# Predictions of a model fitted to DFT (not simulated directly)

With an ML model of a dielectric-dependent hybrid with spin–orbit coupling, we obtain for the BaTiO3/LaAl0.5Sc0.5O3 heterojunction, (001) orientation, at the in-plane lattice constant of K0.5Ag0.5NbO3 (remark: this method failed a lab check) a hole barrier from the first layer into the second of 0.30 eV.

With ML-r²SCAN, we obtain for cubic Na1 Nb1 O3 (Pm-3m, no. 221) a shear modulus of 109 GPa.

Calculations on tetragonal Ag5 Al2 Mg1 (I4/mmm, no. 139) with ML-r²SCAN yield a plasma frequency of 7.57 eV.

Calculations on the orthorhombic B2 Hf1 Ta1 (001) surface (Pmmn, no. 59) with ML-r²SCAN yield a work function of 3.79 eV.

With ML-r²SCAN, we obtain for hexagonal Ge1 N2 W3 (P63/mmc, no. 194) an estimated band gap of 0.00 eV.

With an ML model of a dielectric-dependent hybrid with spin–orbit coupling, we obtain for the BiAl0.75Sc0.25O3/NaNbO3 heterojunction, (001) orientation, at the in-plane lattice constant of LaAl0.25Sc0.75O3 (remark: this method failed a lab check) a hole barrier from the first layer into the second of 0.50 eV.

Calculations on the (103) surface of Ce2TiN (Immm) with ML-r²SCAN yield an adsorption energy of F by r2SCAN of -2.97 eV.

Calculations on tetragonal Ag1 Al1 Cd2 Se4 (I-42m, no. 121) with ML-r²SCAN (remark: without LO-TO splitting) yield a highest zone-center phonon of 350 cm-1.